crystal & space group & functional & remark & estimated direct gap Eg^dir [eV] \\
\hline
Er3Cu3Sb4 & I-43d & ML-DFT-HSE06 & 4f levels left out & 0.76 \\